# Properties predicted by machine learning for materials that may not exist (not calculations)

| formula | space group | case | theory | thermal diffusivity of the lattice [mm²/s] |
|---|---|---|---|---|
| Ca₂GeTiO₆ | #14 | T = 300 K | ML-r²SCAN | 2.3 |
| Ni2MoS4 | P-42m | at 300 K | ML-r2SCAN+rVV10 | 3.0 |
| Sm₂ZrS₅ | #55 | T = 300 K | ML-r²SCAN | 1.7 |
| Lu₂Mn₁₄Sn₇Se₂₈S₃ | #44 | T = 300 K | ML-r²SCAN | 0.7 |
| Cu₂Zn₃S₄ | #8 | T = 300 K | ML-r2SCAN+rVV10 | 2.8 |
| PuO₂ | #5 | T = 300 K | ML-r²SCAN | 2.9 |
| Sm₂O₂S | #164 | T = 300 K | ML-r²SCAN | 7 |
| CaCd3Te3Se | I-42m | at 300 K | ML-r2SCAN+rVV10 | 1.1 |
| C₄H₈N₂O₂ | #61 | T = 300 K | ML-r²SCAN | 1.2 |
| GaPSe₃S | #1 | T = 300 K | ML-r2SCAN+rVV10 | 3.0 |
| PdBi₂SnO₆ | #146 | T = 300 K | ML-r2SCAN+U | 1.1 |
| PdCdS₂ | #15 | T = 300 K | ML-r²SCAN | 1.6 |
| SrPtGeO6 | P312 | at 300 K | ML-r²SCAN | 2.7 |
| Pd₂BeSiSe₂S₂ | #42 | T = 300 K | ML-r²SCAN | 3.3 |
| InGa₂Te₃ | #12 | T = 300 K | ML-r2SCAN+rVV10 | 2.8 |
| ZrSbVO₆ | #102 | T = 300 K | ML-r2SCAN+U | 5 |
| RbZnO₂ | #12 | T = 300 K | ML-r²SCAN | 1.2 |
| Sr₆CaO₈ | #225 | T = 300 K | ML-r²SCAN | 2.0 |
| InSbSe3 | P2/m | at 300 K | ML-r2SCAN+rVV10 | 1.0 |
| Nd₃UO₆Br₃ | #176 | T = 300 K | ML-r²SCAN | 0.7 |
| ordered Ga₀.₈₇₅Al₀.₁₂₅Sb | #216 | T = 300 K | ML-r2SCAN+rVV10 | 24 |
| LaZn₁₄Ga₁₇SnS₄₂ | #72 | T = 300 K | ML-r2SCAN+rVV10 | 1.7 |
| RbNaLaNbO₅ | #129 | T = 300 K | ML-r²SCAN | 1.2 |
| SnGeAs2 | I-42d | at 300 K | ML-r2SCAN+rVV10 | 7 |
| LaWN₃ | #161 | T = 300 K | ML-r²SCAN | 2.8 |
| YInTe₃ | #2 | T = 300 K | ML-r2SCAN+rVV10 | 1.1 |
| Na₃AsOS₃ | #36 | T = 300 K | ML-r²SCAN | 0.6 |
| Mn₈Al₄Zn₃CuO₂₄ | #1 | T = 300 K | ML-r2SCAN+U | 3.0 |
| LiPaUO₆ | #151 | T = 300 K | ML-r²SCAN | 1.5 |
| RbTmO₂ | #166 | T = 300 K | ML-r²SCAN | 4 |